Values estimated by a neural network for materials that may not exist (not simulated directly):

When non-crystalline Ga12S20Si7Te61 is calculated with an ML model of a learned potential, the mass density (ρ) is 4.78 g/cc.
We ran ML-r²SCAN+rVV10 with HSE06 band edges on ZnGeN2(010) (Pna2_1)/GaPO4(10-10) (P3_121) and found that its valence band lineup (ZnGeN2 measured from GaPO4) is 3.32 eV.